Neural-network predictions:

We ran ML-r2SCAN meta-GGA on tetragonal Ga₄ZnSc₅ [P4/mmm] and found that its Debye temperature is 361 K.
When triclinic ordered Al₀.₅Ga₀.₅Bi [P1] is calculated with ML-r2SCAN+rVV10, the Debye temperature is 193 K.